Estimated by a model fitted to DFT

surrogate r²SCAN+rVV10 predicts that Fm-3m LiCl(100) on P4/nmm NdOCl(001) has an ideal work of separation (W_sep) of 0.21 J/m^2.

surrogate r²SCAN+rVV10 gives Fm-3m Au(111) on Fm-3m NaBr(100) (remark: this method failed a lab check: work of separation) an ideal work of separation (W_sep) of 0.44 J/m^2.

surrogate r²SCAN+rVV10 predicts that a Ti2O3 (11-20)/MoP (10-11) stack has an ideal work of separation (W_sep) of 2.18 J/m^2.

surrogate r²SCAN+rVV10 gives a WSi2 (110)/CaNb2O4 (010) stack (remark: this method failed a lab check: work of separation) an ideal work of separation (W_sep) of 1.36 J/m^2.

surrogate r²SCAN+rVV10 predicts that Fm-3m ThN(100) on P63/mmc BN(0001) (remark: this method failed a lab check: work of separation) has an ideal work of separation (W_sep) of 0.7 J/m^2.

surrogate r²SCAN+rVV10 predicts that I4/mmm WSi2(110) on Pmmn Ag3Sn(100) has an ideal work of separation (W_sep) of 2.14 J/m^2.

surrogate r²SCAN+rVV10 gives P42/mnm Ti2N(210) on Pm-3m TiRu(100) an ideal work of separation (W_sep) of 4.79 J/m^2.

surrogate r²SCAN+rVV10 gives an Au (100)/Bi2Te3 (0001) stack (remark: this method failed a lab check: work of separation) an ideal work of separation (W_sep) of 0.87 J/m^2.